Rough figures, taken from calculations and perturbed at random.

In this work, the interfacial segregation energy (Si bulk reference) for H as an interstitial at the interface of Si0.5Ge0.5 on Si(001) (1.69×10¹⁴ per cm²) (remark: the alloy is an ordered stand-in) at the approximate DFT-r2SCAN level is 0.1 eV.
For Se in place of Ge or Si at the interface of Si0.5Ge0.5 on Si(111) (0.65×10¹⁴ per cm²) (remark: the alloy is an ordered stand-in), the interfacial segregation energy (Si bulk reference) at the approximate DFT-r2SCAN level of theory is about 0.1 eV.
As for O as an interstitial at the interface of Ge on Si0.25Ge0.75(001) (1.59×10¹⁴ per cm²) (remark: the alloy is an ordered stand-in), the interface segregation energy with respect to a bulk-like site in Si$_{0.25}$Ge$_{0.75}$ with approximate DFT-HSE06 comes out at about 0.0 eV.
Approximate DFT-HSE06 puts the interfacial segregation energy (Ge bulk reference) for Zn in place of Ge at the interface of GaAs on Ge(110) (1.46×10¹⁴ per cm²) at -0.21 eV.
We report the approximate DFT-r2SCAN interface segregation energy with respect to a bulk-like site in GaAs for the B-for-Ga or B-for-In substitution at the heterointerface of In$_{0.5}$Ga$_{0.5}$P on (001)-oriented GaAs (incorporated dose: 0.78x10^14 at/cm2) as -0.08 eV.
Checked the approximate DFT-r2SCAN interface segregation energy with respect to a bulk-like site in GaN for interstitial H at the AlN/GaN(0001) interface (incorporated dose: 2.85x10^14 at/cm2) and got -0.05 eV.
